Pd4GaAs (space group Pnma), (001) surface / ML-DFT-r2SCAN / electron work function 4.7 eV